Ba6AlGaN6 (space group P-1, no. 2), T = 300 K by ML-r2SCAN → isotopically pure lattice thermal conductivity 1.3 W m-1 K-1
Y2CoMnS6 (space group P21/c, no. 14), T = 300 K by ML-r²SCAN+U → isotopically pure lattice thermal conductivity 2.5 W m-1 K-1
Sr2TaAlB3O9 (space group C2/c, no. 15), T = 300 K by ML-r2SCAN → isotopically pure lattice thermal conductivity 3 W m-1 K-1
MnCuZrTe3 (space group C2/m, no. 12), temperature: 300 by ML-r²SCAN+rVV10 → direction-averaged phonon thermal conductivity of the isotopically pure crystal at 300 K from the Boltzmann transport equation with r2SCAN 1.5 W m-1 K-1
InAlCrI6 (space group C2, no. 5), T = 300 K by ML-r²SCAN+U → isotopically pure lattice thermal conductivity 0.3 W m-1 K-1
CuMgV2O6 (space group Pca21, no. 29), T = 300 K by ML-r2SCAN → isotopically pure lattice thermal conductivity 2.8 W m-1 K-1
Cs2PtF6 (space group P-3m1, no. 164), T = 300 K by ML-r2SCAN → isotopically pure lattice thermal conductivity 0.9 W m-1 K-1
Sc3AlSe6 (space group R3, no. 146) by ML-r2SCAN → direction-averaged phonon thermal conductivity of the isotopically pure crystal at 300 K from the Boltzmann transport equation with r2SCAN 2.5 W m-1 K-1
Ca6Mg6Zr2CoTe15 (space group P-1), at 300 K by ML-r2SCAN → isotopically pure lattice thermal conductivity 1.5 W m-1 K-1
In2Sn2O5 (space group P21/m, no. 11) by ML-r2SCAN → direction-averaged phonon thermal conductivity of the isotopically pure crystal at 300 K from the Boltzmann transport equation with r2SCAN 4 W m-1 K-1
Ni2ZnO3 (space group Cc, no. 9), T = 300 K by ML-r2SCAN → isotopically pure lattice thermal conductivity 31 W m-1 K-1
Ba4ScTa2TlO12 (space group P-1, no. 2), T = 300 K by ML-r2SCAN → isotopically pure lattice thermal conductivity 2.3 W m-1 K-1
Mg3Ti3H2O10 (space group P-1, no. 2) by ML-r2SCAN → direction-averaged phonon thermal conductivity of the isotopically pure crystal at 300 K from the Boltzmann transport equation with r2SCAN 7 W m-1 K-1
Y3MgAlSe7 (space group P63, no. 173), T = 300 K by ML-r2SCAN → isotopically pure lattice thermal conductivity 1.2 W m-1 K-1
Rb2MnMo3O11 (space group R-3c, no. 167), T = 300 K by ML-r²SCAN+U → isotopically pure lattice thermal conductivity 0.8 W m-1 K-1
Ga2TeSe4 (space group I4/m), at 300 K by ML-r²SCAN+rVV10 → isotopically pure lattice thermal conductivity 5 W m-1 K-1
ordered ZnTe0.8Se0.2 (space group P3m1, no. 156), T = 300 K by ML-r²SCAN+rVV10 → isotopically pure lattice thermal conductivity 10 W m-1 K-1
ordered Ba0.5Ca0.5S (space group Fd-3m, no. 227) by ML-r²SCAN+rVV10 → direction-averaged phonon thermal conductivity of the isotopically pure crystal at 300 K from the Boltzmann transport equation with r2SCAN 4 W m-1 K-1
SrYb3InSiO9 (space group P21/c, no. 14), temperature: 300 by ML-r2SCAN → direction-averaged phonon thermal conductivity of the isotopically pure crystal at 300 K from the Boltzmann transport equation with r2SCAN 2.2 W m-1 K-1
Lu(TeO3)Cl (space group Pnma, no. 62), T = 300 K by ML-r2SCAN → isotopically pure lattice thermal conductivity 1.9 W m-1 K-1
Ca3GeSe4 (space group P63mc, no. 186), T = 300 K by ML-r²SCAN+rVV10 → isotopically pure lattice thermal conductivity 1.8 W m-1 K-1
Li6Si2O7 (space group P-421m, no. 113), T = 300 K by ML-r2SCAN → isotopically pure lattice thermal conductivity 5 W m-1 K-1
Ca2WO4 (space group Pbca, no. 61), T = 300 K by ML-r²SCAN+U → isotopically pure lattice thermal conductivity 5 W m-1 K-1
Tb2OSeF2 (space group P63/m), at 300 K by ML-r2SCAN → isotopically pure lattice thermal conductivity 3 W m-1 K-1
Cs2NaRhH6 (space group P-3m1, no. 164), temperature: 300 by ML-r2SCAN → direction-averaged phonon thermal conductivity of the isotopically pure crystal at 300 K from the Boltzmann transport equation with r2SCAN 2.4 W m-1 K-1
CsScTe2 (space group R-3m, no. 166), temperature: 300 by ML-r2SCAN → direction-averaged phonon thermal conductivity of the isotopically pure crystal at 300 K from the Boltzmann transport equation with r2SCAN 2.1 W m-1 K-1
CaSe (space group P-62m), at 300 K by ML-r²SCAN+rVV10 → isotopically pure lattice thermal conductivity 7 W m-1 K-1
Cr2SbO2F6 (space group C2/c, no. 15), T = 300 K by ML-r²SCAN+rVV10 → isotopically pure lattice thermal conductivity 6 W m-1 K-1
Ba6Ti4Zn3Sn2O21 (space group P-421m, no. 113), T = 300 K by ML-r²SCAN+U → isotopically pure lattice thermal conductivity 2.7 W m-1 K-1
Gd2OS2 (space group C2/m, no. 12) by ML-r²SCAN+rVV10 → direction-averaged phonon thermal conductivity of the isotopically pure crystal at 300 K from the Boltzmann transport equation with r2SCAN 5 W m-1 K-1
Na2AsTe3 (space group P1, no. 1), T = 300 K by ML-r²SCAN+rVV10 → isotopically pure lattice thermal conductivity 0.4 W m-1 K-1
Sr5Sn2As6 (space group I4/m), temperature: 300 by ML-r2SCAN → direction-averaged phonon thermal conductivity of the isotopically pure crystal at 300 K from the Boltzmann transport equation with r2SCAN 1.1 W m-1 K-1